## zirconium(0001)/orthorhombic bismuth vanadate (001) interface
ML-r2SCAN+rVV10 with HSE06 band edges results
remark: this method failed a lab check
φBn: 0.35 eV

## hexagonal niobium nitride (10-10)/ScAuSn(110) interface
ML-r2SCAN+rVV10 with HSE06 band edges results
remark: this method failed a lab check
φBn: 0.15 eV

## Ir2Si(010)/tetragonal calcium titanate (100) interface
ML-r2SCAN+rVV10 with HSE06 band edges results
remark: this method failed a lab check
φBn: 0.50 eV

## chromium aluminum carbide (0001)/AgScSe2(10-12) interface, fit 3
ML-r2SCAN+rVV10 with HSE06 band edges results
remark: this method failed a lab check
φBn: 0.29 eV

## ScNi2(110)/hexagonal molybdenum disulfide (0001) interface
ML-r2SCAN+rVV10 with HSE06 band edges results
remark: this method failed a lab check
φBn: 0.59 eV

## zirconium nitride (100)/selenium(10-10) interface
ML-r2SCAN+rVV10 with HSE06 band edges results
remark: this method failed a lab check
φBn: 1.12 eV

## titanium silicon carbide (0001)/rhombohedral indium monoselenide (0001) interface
ML-r2SCAN+rVV10 with HSE06 band edges results
remark: this method failed a lab check
φBn: 0.63 eV

## PtCoO2(01-12)/zirconium(IV) nitride (100) interface
ML-r2SCAN+rVV10 with HSE06 band edges results
remark: this method failed a lab check
φBn: 0.68 eV

## silver(111)/ε-GaSe(0001) interface
ML-r2SCAN+rVV10 with HSE06 band edges results
remark: this method failed a lab check
φBn: 0.31 eV

## scandium trialuminide (110)/zinc gallate (111) interface
ML-r2SCAN+rVV10 with HSE06 band edges results
remark: this method failed a lab check
φBn: 0.06 eV

## Co2MnSi(111)/thorium diselenide (001) interface
ML-r2SCAN+rVV10 with HSE06 band edges results
remark: this method failed a lab check
φBn: 0.11 eV

## nickel subsulfide (10-11)/aluminum nitride (10-10) interface, fit 2
ML-r2SCAN+rVV10 with HSE06 band edges results
remark: this method failed a lab check
φBn: 3.16 eV

## TaIr3(100)/YAG(100) interface
ML-r2SCAN+rVV10 with HSE06 band edges results
remark: this method failed a lab check
φBn: 2.05 eV

## BaMoO3(110)/germanium difluoride (101) interface
ML-r2SCAN+rVV10 with HSE06 band edges results
remark: this method failed a lab check
φBn: 1.83 eV

## niobium digermanide (10-10)/Ba2ZrS4(001) interface
ML-r2SCAN+rVV10 with HSE06 band edges results
remark: this method failed a lab check
φBn: -0.62 eV

## ScPd3(111)/calcium fluoride (111) interface
ML-r2SCAN+rVV10 with HSE06 band edges results
remark: this method failed a lab check
φBn: 2.97 eV